- lithium perchlorate (space group P21/c): ML-r²SCAN me* 0.73 m0
- Al1 B4 H16 Na1 (space group Fddd): ML-r²SCAN (remark: without LO-TO splitting) maximum zone-center phonon frequency (no LO-TO splitting) 2604 1/cm
- non-crystalline Te37S31Ti26Ag6: ML-r2SCAN with HSE06's shift (remark: a learned potential made the glass; this method failed a lab check) predicted Eg (Tauc) 1.10 eV
- ML MoSSe (Se side down)/Pb(100): ML-r2SCAN+rVV10 unrelaxed work of adhesion 0.38 J/m^2
- Cs1 Te3 Y1 Zn1 (space group Cmcm), (010) slab: ML-r²SCAN valence band maximum below the vacuum level 2.83 eV
- Cs1 Dy1 Te3 Zn1 (space group Cmcm), (130) slab, from the bulk band edges: ML-HSE (remark: 4f levels left out) valence band maximum below the vacuum level 4.71 eV
- CsHg4As3 (space group P4/mmm): ML-DD-RSH-CAM with spin-orbit coupling predicted VBM–CBM gap 0.30 eV
- Ba3 Ir4 K1 O24 Ta4 Tl4 (space group P-42m), neutral vacant O site, μ_O at the O-rich limit: ML-r²SCAN formation energy 2.09 eV
- F6 Ir1 Y1 (space group R-3), interstitial Ag atom, in the growth limit that most favours this defect: ML-r2SCAN with HSE06 band edges (remark: further charges may be stable) midgap formation energy 2.41 eV
- diarsenic trisulfide (space group Pnma): ML-r2SCAN and r2SCAN+rVV10 static dielectric constant κ 73
- La6Pt5 (space group Pnnm), (011) surface: ML-r²SCAN electron work function 2.69 eV
- Al3 N8 Ta3 (space group P4332): ML-r²SCAN ion-clamped dielectric constant (r²SCAN) 8.3